Predictions of a model fitted to DFT for materials that may not exist

ML-DFT (r2SCAN) run on Hf2MgSi [Cmce] finished: predicted band gap = 0.00 eV
ML-DFT (r2SCAN) run on Ta3WMo8 [I4/mcm] finished: predicted band gap = 0.00 eV
ML-DFT (r2SCAN) run on PtAs2 [Pnnm] finished: predicted band gap = 0.05 eV
ML-DFT (r2SCAN) run on USi2Sn5Ru2Pt4 [Cmmm] finished: predicted band gap = 0.00 eV
ML-DFT (r2SCAN) run on CdCu10Si6Ag2Rh [P1] finished: predicted band gap = 0.00 eV
ML-r2SCAN+rVV10 run on Y4Sc2V6O21 [P2_1] finished: predicted band gap = 0.25 eV
ML-r2SCAN+rVV10 run on Rb3Ce4Y2Ag3Te12 [C2/m] finished: predicted band gap = 0.75 eV
ML-OFR2 run on CaAgGa6 [P4/mmm] finished: predicted band gap = 0.00 eV
ML-r2SCAN+rVV10 run on Rb2MnCr2Se6 [C2/m] finished: predicted band gap = 0.32 eV
ML-r2SCAN+rVV10 run on CuGeTe2 [P4/nmm] finished: predicted band gap = 0.00 eV
ML-DFT (LDA) run on Zr15ScAl2N12 [Pm] finished: predicted band gap = 0.00 eV
ML-DFT (r2SCAN) run on La2SAu [Amm2] finished: predicted band gap = 0.00 eV